Values estimated by a neural network for real and hypothetical materials (not calculations).

According to ML-DFT-HSE06, Ag4Mo7(AsF6)F42 in P1, #1 has an estimated band gap of 1.8 eV.